Estimated by a model fitted to DFT

According to ML-estimated DFT-HSE06, Bi_i diffusion in AlAs (singly positive) has a migration barrier of 1.28 eV.

According to surrogate DFT-HSE06, Nb migration by the interstitial mechanism in Si in Fd-3m (diamond-cubic, charge +1) has a migration barrier of 1.97 eV.

At the ML-predicted DFT-r2SCAN level, As migration by the vacancy mechanism in SiC in F-43m (3C, on C's site, paired with a vacancy of C, charge +1) shows a migration barrier of 5.54 eV.

According to surrogate DFT-r2SCAN, Co migration by the interstitial mechanism in HfSiO4 in I41/amd (zircon-type, charge +3) has a migration barrier of 1.05 eV.

According to surrogate DFT-r2SCAN, Pt migration by the interstitial mechanism in Cu2O in Pn-3m (cuprite, charge 0) has a migration barrier of 0.85 eV.

According to surrogate DFT-HSE06, Zr migration by the interstitial mechanism in ZnS in F-43m (zinc-blende, charge 0) has a migration barrier of 1.33 eV.

At the ML-predicted DFT-HSE06 level, Cr migration by the interstitial mechanism in GaN in P63mc (wurtzite, charge +1) shows a migration barrier of 1.46 eV.

At the surrogate DFT-r2SCAN level, Br_i diffusion in ZnSe (singly positive) shows a migration barrier of 0.65 eV.

According to ML-estimated DFT-HSE06, Ga migration by the vacancy mechanism in GeO2 in P3121 (α-quartz, on O's site, paired with a vacancy of O, charge +1) has a migration barrier of 3.22 eV.

At the ML-DFT-HSE06 level, Mo migration by the interstitial mechanism in CdTe in F-43m (zinc-blende, charge 0) shows a migration barrier of 0.93 eV.

At the ML-predicted DFT-HSE06 level, Sn_i diffusion in rhombohedral LaAlO3 (net charge +4) shows a migration barrier of 2.16 eV.

At the ML-estimated DFT-r2SCAN level, V_Ga-mediated Sr_Ga diffusion in β-Ga2O3 (net charge -4) shows a migration barrier of 2.42 eV.